The ML-estimated thermal conductivity κ of YbLuAg2F8, for what it's worth, is 0.67 W/m·K.
The ML-estimated formation enthalpy per atom of La28In11, for what it's worth, is -0.46 eV/atom.